Estimated by a model fitted to DFT

ML-predicted HSE06 gives S in place of one O atom beside an As_Hf substitution in monoclinic HfO2 (remark: shallow levels aren't counted) a depth of the +7/+5 level below the CBM of 5.2 eV.